Estimated by a model fitted to DFT

| formula | functional | remark | work of separation W$_{sep}$ [J/m²] |
|---|---|---|---|
| I4/mmm Sr$_{4}$As$_{2}$O(001) on a F$\bar{4}$3m BeS(100) substrate | ML-estimated r2SCAN+rVV10 | - | 1.88 |
| Im-3m K(111) on Pm-3n V3Si(111) | ML-estimated r2SCAN+rVV10 | - | 0.94 |
| I4/mcm Ta$_{2}$Si(112) on a Cmc2$_{1}$ MoP$_{2}$(111) substrate | ML-estimated r2SCAN+rVV10 | - | 3.52 |
| I4/mmm TaNi2(001) on P42/mnm TiO2(100) | ML-estimated r2SCAN+rVV10 | this method failed a lab check: work of separation | 1.45 |
| P6/mmm YbSi$_{2}$(10$\bar{1}$1) on a P6$_{3}$mc CdBr$_{2}$(0001) [4H polytype] substrate | ML-estimated r2SCAN+rVV10 | this method failed a lab check: work of separation | 0.35 |
| Pmmn Cu3Sn(100) on P4/mmm CoPt(101) | ML-estimated r2SCAN+rVV10 | - | 3.4 |
| P$\bar{1}$ HfZrO$_{4}$(110) [baddeleyite (110)] on a Pbcm PbO(100) substrate | ML-estimated r2SCAN+rVV10 | - | 0.6 |
| P6/mmm SrPd5(11-21) on Pmmn TaNi3(100) | ML-estimated r2SCAN+rVV10 | - | 3.75 |
| Sr(111) on HfC(001) (rock salt structure) | ML-estimated r2SCAN+rVV10 | this method has passed no lab check, and failed one on pairs that react | 1.33 |
| Tl(0001)/TaN(10$\bar{1}$0) (tungsten carbide structure) | ML-estimated r2SCAN+rVV10 | this method has passed no lab check, and failed one on pairs that react | 1.03 |
| I4/m Ti$_{4}$O$_{5}$(100) on a P4/mbm Nb$_{3}$B$_{2}$(111) substrate | ML-estimated r2SCAN+rVV10 | - | 3.19 |
| Fm$\bar{3}$m Co(100) on a P4$_{2}$/mnm CoGa$_{3}$(001) substrate | ML-estimated r2SCAN+rVV10 | - | 3.37 |
| Fd-3m LiGa(111) on P63/mmc Nb2GaC(0001) | ML-estimated r2SCAN+rVV10 | - | 2.48 |
| Fm$\bar{3}$m Co$_{2}$FeAl(111) on a Fd$\bar{3}$m MgCu$_{2}$(100) substrate | ML-estimated r2SCAN+rVV10 | - | 3.28 |
| P$\bar{6}$m2 LiPd(10$\bar{1}$0) on a Cmcm InPO$_{4}$(001) substrate | ML-estimated r2SCAN+rVV10 | this method failed a lab check: work of separation | 1.81 |
| C2/m Ni$_{3}$Sn$_{4}$(20$\bar{1}$) on a P6$_{3}$/mmc Nb$_{4}$AlC$_{3}$(0001) substrate | ML-estimated r2SCAN+rVV10 | - | 3.57 |